# Surrogate-model predictions for real and hypothetical materials (not simulated directly)

[ML-r2SCAN] amorphous SiO2/HfO2 with a mixed-oxide dipole layer (75% Ti, 25% C) (remark: a learned potential made the glass; this method failed a lab check; the HfO2 is largely crystalline): gate threshold voltage shift = -0.17 V